Surrogate-model predictions for possibly hypothetical materials:

With ML-r2SCAN+rVV10 and r2SCAN, we obtain for KGaTe2 [P-4m2] a second-order elastic constant C13 of 14 GPa.

Calculations on ZrPd5Sb [P4/mmm] with ML-DFT (r2SCAN) yield a second-order elastic constant C13 of 129 GPa.

Calculations on Ba4MgRe2AgF20 [P-1] with ML-DFT (r2SCAN) yield a second-order elastic constant C13 of 33 GPa.

Calculations on Au5Rh6In [Immm] with ML-DFT (r2SCAN) yield a second-order elastic constant C13 of 163 GPa.

With ML-r2SCAN+U, we obtain for Ca4MoSeO8 [R3m] a second-order elastic constant C13 of 59 GPa.

Calculations on Sr2YAg4Pd3 [P-4m2] with ML-DFT (r2SCAN) yield a second-order elastic constant C13 of 56 GPa.

With ML-DFT (r2SCAN), we obtain for Si4BiOP2 [P-6m2] a second-order elastic constant C13 of 14 GPa.

With ML-DFT (r2SCAN), we obtain for Sr3La4O9 [R32] a second-order elastic constant C13 of 59 GPa.

Calculations on LaMg11Ga [C2/m] with ML-DFT (r2SCAN) yield a second-order elastic constant C13 of 20 GPa.

With ML-DFT (r2SCAN), we obtain for Mn2Ru4GaSn [R-3m] a second-order elastic constant C13 of 124 GPa.

With ML-DFT (r2SCAN), we obtain for Hf5CTe3 [P63/mcm] a second-order elastic constant C13 of 64 GPa.

Calculations on Li21TiCu7P23 [Imm2] with ML-DFT (r2SCAN) yield a second-order elastic constant C13 of 32 GPa.

With ML-DFT (r2SCAN), we obtain for MgB12N2 [Imma] a second-order elastic constant C13 of 92 GPa.

Calculations on Lu3Mg3AuGa2 [P-62m] with ML-DFT (r2SCAN) yield a second-order elastic constant C13 of 58 GPa.

Calculations on Sr2MgSn2O7 [C2/c] with ML-DFT (r2SCAN) yield a second-order elastic constant C13 of 71 GPa.

Calculations on BaLaCuNbO6 [Pc] with ML-DFT (r2SCAN) yield a second-order elastic constant C13 of 99 GPa.

Calculations on Ca2(SiO3)F2 [Pbcn] with ML-DFT (r2SCAN) yield a second-order elastic constant C13 of 60 GPa.

Calculations on NiMg2Ga [P63/mmc] with ML-DFT (r2SCAN) yield a second-order elastic constant C13 of 32 GPa.

With ML-DFT (r2SCAN), we obtain for YAgGa2 [Cmcm] a second-order elastic constant C13 of 64 GPa.

With ML-DFT (r2SCAN), we obtain for LaNb3O9 [P63/m] a second-order elastic constant C13 of 42 GPa.

Calculations on CaY3Ge3 [R3c] with ML-DFT (r2SCAN) yield a second-order elastic constant C13 of 35 GPa.

With ML-DFT (r2SCAN), we obtain for Cu4O(SO3)3 [Cmce] a second-order elastic constant C13 of 33 GPa.

With ML-r2SCAN+rVV10, we obtain for LaVBi [P4/nmm] a second-order elastic constant C13 of 39 GPa.

Calculations on Zr5Sn3S8 [R-3m] with ML-DFT (r2SCAN) yield a second-order elastic constant C13 of 42 GPa.